Properties predicted by machine learning for known or invented materials (not first-principles results)

With ML-r²SCAN with HSE06 band edges, we obtain for IrSn in contact with InAlAs2(110) (remark: this method failed a lab check) a ΦBn of 0.60 eV.